ML-HSE06 gives Pd on Mg's site in MgCdTe2 (space group P3m1) (remark: further charges may be stable) an acceptor ionization energy (0/-) of 1.07 eV.

ML-r2SCAN gives Nb4AuAsC2 (space group P63/mmc) an enthalpy of formation of -0.62 eV/atom.

ML-r²SCAN+rVV10 with HSE06 band edges gives P-43m Cu3TaSe4(100) on P43212 ZnP2(001) a valence band offset of Cu$_{3}$TaSe$_{4}$ with respect to ZnP$_{2}$ of -0.37 eV.

ML-r2SCAN gives PbAgI$_{3}$ (space group Cmcm) an enthalpy of formation of -0.56 eV/atom.

ML-RPBE predicts that the (001) surface of RuAg4 (space group I4/m) has a RPBE ΔE$_{ads}$(*N) of 1.96 eV.

ML-r2SCAN gives Sc$_{6}$PSe$_{3}$S$_{2}$ (space group C2/m) an ω$_{p}$ of 3.41 eV.

ML-r2SCAN predicts that Au$_{3}$Cu$_{2}$Li$_{5}$O$_{5}$ (space group P$\bar{1}$) has an electron band mass of 0.81 m0.

ML-r2SCAN gives Sr3Au on amorphous Al2O3 with 7 O/nm² between them (remark: a learned potential made the glass; this method failed a lab check) an effective work function of the metal on the dielectric of 3.42 eV.

ML-r²SCAN+rVV10 with HSE06 band edges predicts that a Ni(001)/PbF$_{2}$(110) stack has a φ$_{Bn}$ of 2.39 eV.

ML-HSE06 gives HgTb$_{4}$S$_{2}$ (space group R$\bar{3}$m) (remark: 4f levels left out) a predicted electronic band gap of 0.00 eV.

ML-r2SCAN predicts that La$_{4}$Si$_{3}$Sn$_{4}$Au$_{3}$ (space group P4/mmm) has a B$_{0}$ of 77 GPa.

ML-r2SCAN predicts that Al$_{2}$InSb$_{3}$ (space group Cmc2$_{1}$) has a rigidity modulus of 28.1 GPa.

ML-r2SCAN gives the crystalline In$_{3}$AlN$_{4}$/a-Al$_{2}$O$_{3}$ interface (remark: a learned potential made the glass) a rigid work of separation of 1.85 J/m^2.

ML-r²SCAN with HSE06's shift gives amorphous NbYPO$_{x}$N$_{y}$ (Nb:Y:P = 60:29:11, O:N = 40:60) (remark: a learned potential made the glass; this method failed a lab check) a predicted Tauc gap energy E$_{T}$ of 3.00 eV.

ML-r²SCAN+rVV10 with HSE06 band edges predicts that a film of CuCl(110) on cubic CdS(100) has a valence band offset of CuCl with respect to CdS of 1.00 eV.

ML-r²SCAN+rVV10 with HSE06 band edges gives Mg on the In site in InCd$_{2}$AgSe$_{4}$ (space group I$\bar{4}$2m) (Δμ at the growth limit of lowest defect ΔH$_{f}$) (remark: further charges may be stable) a formation energy ΔE$_{f}$ with the Fermi level at the center of the bandgap of 0.57 eV.

ML-r²SCAN with HSE06's shift predicts that amorphous Ge$_{0.23}$Sb$_{0.33}$S$_{0.44}$ (remark: a learned potential made the glass; this method failed a lab check) has a predicted Tauc gap energy E$_{T}$ of 0.76 eV.

ML-r2SCAN gives PtSi (platinum silicide) (space group Pnma) a direction-averaged coefficient of linear thermal expansion (CLTE) at room temperature of 9.1 ppm/K.

ML-r²SCAN+rVV10 predicts that an In(101)/BAs(110) stack (remark: this method failed a lab check) has a separation work of 1.09 J/m^2.

ML-r²SCAN+U+rVV10 gives FeBi$_{3}$O$_{6}$(110) (space group P2/m) a VBM depth below vacuum of 5.03 eV.

ML-r²SCAN with HSE06 band edges predicts that the GaAs(001)/Pt$_{3}$Sn interface (remark: this method failed a lab check) has a φ$_{Bn}$ of 0.68 eV.

ML-r2SCAN predicts that Pd$_{5}$Ga$_{2}$Ge (space group Pbam) has an enthalpy of formation of -0.54 eV/atom.

ML-G0W0 with spin-orbit coupling gives ZrHf$_{7}$O$_{16}$ (space group P$\bar{1}$) a predicted electronic band gap of 6.11 eV.

ML-r2SCAN gives Ba2CdNpO6 (space group P21/c) a valence-band hole effective mass of 13.6 m0.

ML-r2SCAN predicts that Pb3Tc on amorphous HfSiO4 (remark: a learned potential made the glass) has a rigid work of separation of 0.17 J/m^2.

ML-r2SCAN gives Co$_{7}$Ag$_{2}$Ge$_{4}$Pd$_{7}$ (space group Immm) an ω$_{p}$ of 3.80 eV.

ML-r2SCAN gives Rh$_{3}$La$_{2}$ (space group Cmce) a predicted electronic band gap of 0.00 eV.

ML-r2SCAN gives amorphous Zn$_{0.58}$Ti$_{0.42}$O$_{1.42}$ (remark: a learned potential made the glass) a static dielectric constant of 20.7.

ML-r²SCAN with hybrid band edges gives amorphous Zr0.8Be0.2Se1.54N0.17 on GaN (remark: a learned potential made the glass; this method failed a lab check) a conduction-edge offset (Zr$_{0.8}$Be$_{0.2}$Se$_{1.54}$N$_{0.17}$ relative to GaN) of 0.72 eV.

ML-r²SCAN with HSE06 band edges predicts that a Mg-on-Se antisite in MgSb$_{2}$Se$_{4}$ (space group Cmc2$_{1}$) (remark: further charges may be stable) has an acceptor ionization energy (0/-) of 1.07 eV.

ML-r²SCAN with HSE06 band edges predicts that Zn vacancy in CaZnO2 (space group P3121) (remark: further charges may be stable) has an acceptor ionization energy (0/-) of 1.16 eV.

ML-r2SCAN gives Al$_{17}$Si$_{2}$P$_{17}$ (space group R3m) an ε$_{elec}$ from r2SCAN of 8.00.